ML-HSE06 + spin-orbit coupling predicts that the AlAs<sub>0.875</sub>Sb<sub>0.125</sub>/In<sub>0.5</sub>Ga<sub>0.5</sub>As<sub>0.1875</sub>P<sub>0.8125</sub> heterojunction grown on GaAs(110) (remark: this method failed a lab check) has a conduction-band edge of In<sub>0.5</sub>Ga<sub>0.5</sub>As<sub>0.1875</sub>P<sub>0.8125</sub> above that of AlAs<sub>0.875</sub>Sb<sub>0.125</sub> of 0.07 eV.
ML-GGA-PBEsol predicts that Sc<sub>2</sub>Rh<sub>3</sub>Ge<sub>5</sub> (C2/c) has a formation energy per atom of -0.71 eV/atom.
ML-r²SCAN+rVV10 gives the (11-20) surface of CuScSe<sub>2</sub> (P3m1) a surface formation energy of 0.72 J/m^2.
ML-r²SCAN gives Y2Pt4Nb3Si (P-4m2) a formation energy per atom of -0.86 eV/atom.
an ML model of a dielectric-dependent hybrid + spin-orbit coupling predicts that the CaZrO<sub>3</sub>/KTaO<sub>3</sub> heterojunction grown on CaZrO<sub>3</sub>(001) (remark: this method failed a lab check) has a conduction-band edge of KTaO<sub>3</sub> above that of CaZrO<sub>3</sub> of -2.11 eV.
ML-r²SCAN gives Mg3Be2Cu4Te3O20 (P21/c) a bulk modulus B<sub>0</sub> of 150 GPa.
ML-r²SCAN with hybrid band edges predicts that amorphous Ta0.6B0.4O2.1 on Ge (remark: a learned potential made the glass; this method failed a lab check) has a CBO (barrier for electrons) of 1.84 eV.
ML-r²SCAN gives the (100) surface of YSbO<sub>4</sub> (P2<sub>1</sub>/c) a surface formation energy of 1.13 J/m^2.
ML-HSE06 + spin-orbit coupling gives the In<sub>0.3125</sub>Ga<sub>0.6875</sub>As<sub>0.125</sub>Sb<sub>0.875</sub>/In<sub>0.125</sub>Al<sub>0.875</sub>As<sub>0.375</sub>Sb<sub>0.625</sub> heterojunction grown on GaSb(001) (remark: this method failed a lab check) a valence-band edge of In<sub>0.3125</sub>Ga<sub>0.6875</sub>As<sub>0.125</sub>Sb<sub>0.875</sub> above that of In<sub>0.125</sub>Al<sub>0.875</sub>As<sub>0.375</sub>Sb<sub>0.625</sub> of 0.54 eV.
ML-HSE06 gives Te-As-Ge-Se glass (37 at.% As, 9 at.% Ge and 8 at.% Se, balance Te) (remark: a learned potential made the glass) a predicted electronic band gap ignoring tail states of 1.46 eV.
ML-r²SCAN gives FeMn<sub>4</sub> (R-3m) a predicted band gap of 0.00 eV.
ML-r²SCAN predicts that a dilute Sc impurity in face-centered cubic gold has an E<sub>sol</sub> relative to the pure solute element of -2.52 eV.
ML-r²SCAN+rVV10 predicts that ZnB4S7 (C2, no. 5) has an orientation-averaged linear expansion coefficient α(300 K) of 6.9 ppm/°C.
ML-r²SCAN predicts that the (20-1) surface of Ti<sub>4</sub>Cd<sub>2</sub>O (C2/m) has a surface formation energy of 1.42 J/m^2.
ML-r²SCAN predicts that Sc<sub>2</sub>GeO<sub>5</sub> (C2/c) (remark: without LO-TO splitting) has an ω<sub>max</sub>(Γ) of 832 cm^-1.
ML-r²SCAN with hybrid band edges gives an a-Ge<sub>0.8</sub>Hf<sub>0.2</sub>O<sub>2</sub>/GaN stack (remark: a learned potential made the glass; this method failed a lab check) a CBO (barrier for electrons) of 1.23 eV.
ML-r²SCAN+rVV10 with HSE06 band edges predicts that the RuAl(110)/monolayer HfS<sub>2</sub> junction (remark: this method failed a lab check) has an electron Schottky barrier of 0.46 eV.
ML-r²SCAN gives Tl2NpO4 (C2/m) a hole effective mass of 5.8 m₀.
ML-r²SCAN gives the (100) surface of NbPd<sub>2</sub>Ir<sub>2</sub>O<sub>8</sub> (C2/m) a surface formation energy of 0.90 J/m^2.
ML-r²SCAN+U and HSE06 gives Li<sub>16</sub>ScAl<sub>3</sub>Fe<sub>4</sub>O<sub>24</sub> (C2) a high-frequency dielectric constant of 4.46.
ML-r²SCAN gives BaTi<sub>7</sub>Se<sub>18</sub> (R3m) a modulus of elasticity in shear of 16.7 GPa.
ML-r²SCAN with HSE06's shift gives amorphous Fe59Ti30Zr11 oxynitride with 59% N (remark: a learned potential made the glass; this method failed a lab check) a predicted optical band gap E<sub>g</sub> from the Tauc plot of 2.85 eV.
ML-r²SCAN+U gives Ba<sub>4</sub>ScFePt<sub>2</sub>O<sub>12</sub> (P4mm) a predicted band gap of 0.00 eV.
ML-r²SCAN gives the (100) surface of Sc2MoN4 (P-1) a r²SCAN adsorption energy of H of -0.73 eV.